Learned estimates of DFT results for real and hypothetical materials (not calculations):

ML-DD-RSH-CAM run on CsNaMgVBr9 in C2/c finished: estimated VBM–CBM gap = 1.99 eV
ML-r²SCAN run on solid solution of rhenium in copper at a temperature of 450 K finished: free energy of solute segregation to grain boundaries = -0.27 eV
ML-r²SCAN run on amorphous Ti42Fe34La24 oxynitride with 37% N (remark: a learned potential made the glass) finished: ε(0) = 25.5
ML-r²SCAN run on Sc3IrS6 in Fdd2, (100) surface plane finished: E_vac − E_VBM = 5.35 eV
ML-r²SCAN run on gallium(III) phosphate in I-4 finished: static dielectric constant ε_0 = 4.51
ML-r²SCAN run on ordered Sc15Cu5BiSb2.5As0.5 in P21/m finished: formation energy = -0.53 eV per atom
ML-r²SCAN+rVV10 with HSE06 band edges run on monolayer ZrNCl on Ta2Se (remark: this method failed a lab check) finished: Schottky barrier to the conduction band = 0.16 eV
ML-r²SCAN run on LaCd8In6Sn in P3m1, (11-21) surface plane finished: WF = 3.92 eV
ML-r²SCAN+rVV10 run on C9H15ClO2 in P1 finished: CBM effective mass = 5.7 m_e
ML-HSE06 run on Ba2PdSnO5 in P4/mmm finished: estimated VBM–CBM gap = 1.86 eV
ML-r²SCAN run on BaMg2Hg9 in I41/amd finished: estimated VBM–CBM gap = 0.00 eV
ML-r²SCAN run on ordered CrBi3Te0.5Se4S1.5 in Cmmm finished: rigidity modulus = 23.3 GPa